Estimates for ideal, clean interfaces

formula  theory  work of separation per unit area [J/m²]
Tc(0001)/PdCu3(100) interface  surrogate r2SCAN+rVV10  4